Surrogate-model predictions

Task: estimate the surrogate HSE06 result for a nearest-neighbor pair of interstitial sodium and a chromium atom at an interstitial site in rhombohedral LaAlO3.
Answer: fixed-charge binding energy (q = +1) 0.29 eV

Task: estimate the ML-estimated HSE06 result for the Be_Hf substitutional defect as a nearest neighbour of the Na_i defect in Hf0.5Zr0.5O2 in hafnia's polar orthorhombic form, with Hf and Zr in alternate (001) planes.
Answer: binding energy for Be_Hf(-2) + Na_i(+1) → Be_Hf–Na_i(-1) 1.48 eV